Estimates for ideal, clean interfaces

| compound | theory | remark | work of separation (WoS) [J m⁻²] |
|---|---|---|---|
| SrCaSn(100) [Pnma] on top of La2O2S(0001) [P-3m1] | surrogate r2SCAN+rVV10 | - | 0.66 |
| Pnnm NiSb2(010) on P-1 HfZrO4(001) [baddeleyite (001)] | surrogate r2SCAN+rVV10 | this method failed a lab check: work of separation | 0.6 |
| Fe3Al(100) [Fm-3m] on top of SrO(100) [Fm-3m] | surrogate r2SCAN+rVV10 | this method failed a lab check: work of separation | 1.34 |
| Na3OCl(100) [Pm-3m] on top of PtGeSe(100) [Pca21] | surrogate r2SCAN+rVV10 | - | 1.46 |